These calculated values have been blurred a little, so none is exact

| Compound | Space group | System | Theory | E$_{bind}$ (positive means attraction) for neutral defects [eV] |
|---|---|---|---|---|
| monoclinic HfO2 | P21/c | Sn on Hf's site next to interstitial O | approximate DFT-HSE06 | -0.04 |